Estimates, from a fitted model

Columns: ML-estimated modulus of compression [GPa]; ML-estimated melting temperature [kelvin]; ML-estimated thermal conductivity [W/(m K)]; ML-estimated highest phonon frequency [cm⁻¹]; ML-estimated volume per atom [Å³]
Sr<sub>3</sub>FeO<sub>4</sub>F 102, 1800, 3.26, 643, 14.6
Tb<sub>2</sub>SeN 112, 2400, 18.0, 345, 19.1
Ir<sub>4</sub>S<sub>5</sub>Br<sub>2</sub> 54, 1300, 8.3, 435, 19.8
As<sub>2</sub>Pt<sub>3</sub>S<sub>8</sub> 23.7, 940, 5.4, 437, 22
Sr2AlH7 43.4, 1100, 3.48, 1631, 11.6
Bi<sub>2</sub>Se<sub>4</sub>Zn 37.7, 1000, 0.78, 195, 27
tetragonal MgP<sub>2</sub> (I4/mmm, tetragonal) 50.0, 1300, 6.6, 480, 22
Ce<sub>2</sub>FeS<sub>4</sub> 73, 1800, 1.59, 353, 22
MnBe<sub>2</sub>H<sub>6</sub> 55, 870, 6.7, 2244, 6.7
CaHf(BO<sub>3</sub>)<sub>2</sub> 131, 1900, 7.8, 1268, 11.2
GdPt4Ge 184, 1900, 10.3, 243, 17.4
K<sub>0.2</sub>Cs<sub>0.8</sub>CuI<sub>3</sub> 12.3, 660, 0.348, 183, 40
Ca<sub>8</sub>Mg<sub>3</sub>P<sub>2</sub>Ru<sub>2</sub>O<sub>20</sub> 122, 1700, 2.50, 903, 11.8
Fe<sub>0.8415</sub>Mn<sub>0.1485</sub>O 152, 1600, 3.74, 523, 10.4
KI<sub>3</sub> 7.3, 510, 0.58, 167, 44
Cs<sub>5</sub>MnF<sub>9</sub> 24.0, 860, 0.78, 472, 22
Sc(FeCl)<sub>2</sub> 46.8, 1300, 3.55, 354, 18.1
Sr2Nd2S3O2 70, 1800, 1.52, 494, 22
Pt<sub>2</sub>Ir 310, 2100, 74, 190, 14.6
InFeCoO4 174, 1800, 7.0, 665, 11.5
Al<sub>0.72</sub>Mg<sub>0.08</sub>Co<sub>6.32</sub>W<sub>0.88</sub> 208, 1500, 19.0, 316, 11.6
Gd<sub>4.25</sub>Sm<sub>0.75</sub>Si<sub>3</sub> 66, 1900, 2.95, 271, 25
monoclinic HMnS<sub>2</sub> (P2<sub>1</sub>/c, monoclinic) 34.6, 910, 3.02, 1683, 16.6
Sn0.4Mg0.6 40.3, 920, 9.2, 224, 25